Values estimated by a neural network

Cs9Na2Ca6Ga2H29 (space group P-6m2); ML-DFT-r2SCAN (remark: without LO-TO splitting); highest-frequency Γ mode without LO–TO splitting 1454 cm-1
Pt₂Te₃ (0001) grown on Rh (111); ML-r2SCAN+rVV10 (remark: this method failed a lab check); ideal work of separation (W_sep) 2.04 J m-2